# ML estimates for materials that may not exist

According to ML-DFT-HSE06, MgLiBO3 (Pbca, no. 61) has a predicted Eg of 6.88 eV.
According to ML-DFT-HSE06, AgLaP4O12 (P2_1/c, no. 14) has a predicted Eg of 5.78 eV.
According to ML-DFT-HSE06, KEuS2O8 (P-1, no. 2) has a predicted Eg of 2.67 eV.
According to ML-DFT-HSE06, InV15N64 (C2, no. 5) has a predicted Eg of 1.06 eV.
According to ML-HSEsol, Cs2Te (Fm-3m, no. 225) has a predicted Eg of 2.62 eV.
According to ML-DFT-HSE06, Re2KSbBr6 (P2_1, no. 4) has a predicted Eg of 2.27 eV.
At the ML-HSE06+D3 level, Bi2LaK2 (Pm-3n, no. 223) shows a predicted Eg of 0.00 eV.
According to ML-DFT-HSE06, TaMn3O8 (C2/m, no. 12) has a predicted Eg of 1.99 eV.
According to ML-DFT-HSE06, Zn2Zr2NaK3S8 (P-1, no. 2) has a predicted Eg of 2.41 eV.
According to ML-DFT-HSE06, Mo3KCsO10 (Pnma, no. 62) has a predicted Eg of 4.41 eV.
At the ML-DFT-HSE06 level, CdCl2 (Im-3m, no. 229) shows a predicted Eg of 4.50 eV.
At the ML-DFT-HSE06 level, Ca2AsO3F (Pnma, no. 62) shows a predicted Eg of 5.07 eV.
According to ML-DFT-HSE06, YbCa2Te3 (P-3m1, no. 164) has a predicted Eg of 1.46 eV.
According to ML-DFT-HSE06, C15H7NO3 (P21) has a predicted Eg of 2.58 eV.
According to ML-DFT-HSE06, Au2Ag2SiSe4 (C2, no. 5) has a predicted Eg of 1.58 eV.
According to ML-DFT-HSE06, WVMg2O6 (C2/m, no. 12) has a predicted Eg of 1.24 eV.